Surrogate-model predictions for materials that may not exist.

Calculations on NaGeSbO5 (C2/c, monoclinic) with ML-r2SCAN yield a highest zone-centre LO frequency of 909 cm^-1. Calculations on Nb2NiPt2S8 (P1, triclinic) with ML-r2SCAN yield a highest zone-centre LO frequency of 435 cm^-1. Calculations on RbMgBP2O8 (P-1, triclinic) with ML-r2SCAN yield a highest zone-centre LO frequency of 1308 cm^-1. Calculations on titanium tetrafluoride (P2_1/c, monoclinic) with ML-r2SCAN+rVV10 yield a highest zone-centre LO frequency of 825 cm^-1. Calculations on Al2P4O13 (C2221) with ML-r2SCAN yield a highest zone-centre LO frequency of 1357 cm^-1. With ML-r2SCAN+U+rVV10, we obtain for Ba7VFe2Br2O12 (P21/c) a highest zone-centre LO frequency of 811 cm^-1. With ML-r2SCAN, we obtain for NiSe (P63/mmc) a highest zone-centre LO frequency of 244 cm^-1. Calculations on AgMg2GaO4 (I-42m, tetragonal) with ML-r2SCAN yield a highest zone-centre LO frequency of 711 cm^-1. With ML-r2SCAN+U, we obtain for Rb5NaNiSi2O8 (C2/c) a highest zone-centre LO frequency of 990 cm^-1. Calculations on Ba5Tm6NpO17 (Pnma) with ML-r2SCAN yield a highest zone-centre LO frequency of 718 cm^-1. With ML-r2SCAN, we obtain for GaMgVO4 (Cmcm) a highest zone-centre LO frequency of 786 cm^-1. Calculations on Li3VF6 (C2/c) with ML-r2SCAN+U yield a highest zone-centre LO frequency of 667 cm^-1.